# Estimates from a network trained on simulations for possibly hypothetical materials

Crystal	Space group	System	Method	Remark	Acceptor ionization energy (0/-) [eV]
Zn3In2Se6	R3	Ni replacing Zn (Ni(Zn))	ML-DD-RSH-CAM	further charges may be stable	2.14
GeS2	P21/c	Ge self-interstitial (Ge(i))	ML-DFT-HSE06	further charges may be stable	2.67
Li2BeHfSe4	I-42m	As on Se's site	ML-r²SCAN+rVV10 with HSE06 band edges	further charges may be stable	1.39
KBaP	P-62m	Ge on P's site	ML-DFT-HSE06	further charges may be stable	0.85
Ba2RuO6	P-1	Ru on Ba's site	ML-DD-RSH-CAM	further charges may be stable	2.48
Si2HCN7O4	Cmc21	N self-interstitial (N(i))	ML-DFT-HSE06	further charges may be stable	3.07
SiP2O7	P63/m	Al on Si's site	ML-DFT-HSE06	further charges may be stable	0.87
ZnIn2SnSb4	I-42m	Sb monovacancy (V(Sb))	ML-DFT-HSE06	further charges may be stable	0.23
Bi2Si2O7	C2/m	vanadium replacing Bi	ML-DFT-HSE06	further charges may be stable	2.54
Cd2ZnTe3	Cc	Li replacing Zn (Li(Zn))	ML-DD-RSH-CAM	further charges may be stable	0.02
KSb8Te2Au7S14	P-1	S antisite on the Sb site (S(Sb))	ML-DFT-HSE06	further charges may be stable	0.62
Ba2Sc2(B2O5)(BO3)2	C2/c	Mg replacing Sc (Mg(Sc))	ML-r²SCAN with HSE06 band edges	further charges may be stable	1.34
NaErS2	R-3m	P on S's site	ML-DFT-HSE06	further charges may be stable; 4f levels left out	1.22
Cd4OS3	Pmn21	C replacing S (C(S))	ML-r²SCAN+rVV10 with HSE06 band edges	further charges may be stable	1.45
Ga2GeSe	I-42d	B on Ge's site	ML-r²SCAN with HSE06 band edges	further charges may be stable	0.01
AgAuGe2O6	C2/c	Ag monovacancy (V(Ag))	ML-r²SCAN with HSE06 band edges	further charges may be stable	0.80
AgCuAl2Se4	I-42m	Se vacancy	ML-DD-RSH-CAM	further charges may be stable	1.64
Ag2MgSnTe4	C2	Ag monovacancy (V(Ag))	ML-DD-RSH-CAM	further charges may be stable	0.02
Mo2OS3	P3m1	S antisite on the Mo site (S(Mo))	ML-r²SCAN+rVV10 with HSE06 band edges	further charges may be stable	0.86
Ca3AlN3	P21/c	C replacing N (C(N))	ML-r²SCAN with HSE06 band edges	further charges may be stable	1.67
ZnP2	P21/c	Si replacing P (Si(P))	ML-r²SCAN with HSE06 band edges	further charges may be stable	0.82
Al2CdO4	I41/a	Al antisite on the Cd site (Al(Cd))	ML-DFT-HSE06	further charges may be stable	4.64
SbO(AsO4)	P212121	Ge replacing As (Ge(As))	ML-r²SCAN with HSE06 band edges	further charges may be stable	1.63
KNa2LaO3	Pmmn	O self-interstitial (O(i))	ML-DFT-HSE06	further charges may be stable	2.07
La2S3	P-3m1	Al on La's site	ML-DFT-HSE06	further charges may be stable	2.88
Zn3Al2As4	P42/m	Cr replacing Al (Cr(Al))	ML-r²SCAN with HSE06 band edges	further charges may be stable	0.55
Ba(AsF6)F	P-1	K replacing Ba (K(Ba))	ML-DFT-HSE06	further charges may be stable	1.03
LiTl3S2	C2/m	S antisite on the Li site (S(Li))	ML-r²SCAN with HSE06 band edges	further charges may be stable	0.43
AgNiAsO4	I-4	Si replacing As (Si(As))	ML-r²SCAN with HSE06 band edges	further charges may be stable	1.39
MgTe	F-43m	S on Te's site	ML-r²SCAN+rVV10 with HSE06 band edges	further charges may be stable	3.36
Cs2Rb2NaAgB2As4	P21	Ce replacing Na (Ce(Na))	ML-r²SCAN+rVV10 with HSE06 band edges	further charges may be stable	1.94
ordered InAs0.75P0.25	Pmm2	B replacing As (B(As))	ML-r²SCAN+rVV10 with HSE06 band edges	further charges may be stable	0.11